a Si0.6875Ge0.28125Sn0.03125/AlGaAs (Al content 6.25%) heterostructure (substrate: Si0.75Ge0.25(110)) was studied in ML-HSE06 with spin–orbit coupling (remark: this method failed a lab check), where its conduction-band offset (second layer minus the first layer) equals 0.29 eV.